# Learned estimates of DFT results for materials that may not exist

AgScSnS3 [Pnma]; ML-r2SCAN; hole mass: 0.92 mₑ
hexagonal C (0001) on a tetragonal Hf₅Te₄ (110) substrate; ML-r2SCAN+rVV10 (remark: this method failed a lab check); work of separation: 0.39 J/m^2
C13H16O4Bi2 [P21]; ML-r2SCAN+rVV10; CBM effective mass: 3.4 mₑ
amorphous 59Al₂O₃–41Ta₂O₅ (mol%); an ML model of a learned potential; ρ_mass: 5.17 g cm⁻³
cubic AlAs (110)/orthorhombic BaSi₂O₅ (100); ML-r2SCAN+rVV10 with HSE06 band edges; valence band discontinuity ΔEv (positive if higher in AlAs): 1.10 eV
CdTe (110) contacted by Ti₃Ir; ML-r2SCAN; specific interface energy γi: 0.46 J/m^2
SiGe (Ge fraction 0.65625)–SiGe (Ge fraction 0.03125) heterointerface on Si₀.₂₅Ge₀.₇₅(001); ML-HSE06+SOC (remark: this method failed a lab check); valence band discontinuity ΔEv (positive if higher in Si₀.₃₄₃₇₅Ge₀.₆₅₆₂₅): 0.31 eV
Zn₈Al₁₅CrO₃₂ [R3̄m, No. 166], N on the O site (N_{O}); ML-HSE06 (remark: further charges may be stable); acceptor level (0/-1) above Ev: 1.83 eV